Estimated by a model fitted to DFT

| formula | system | functional | remark | transition level above valence band (0/-2) [eV] |
|---|---|---|---|---|
| beta-gallia | substitutional sulfur on the oxygen site neighboring a native oxygen interstitial | ML-predicted HSE06 | shallow levels aren't counted | 3.34 |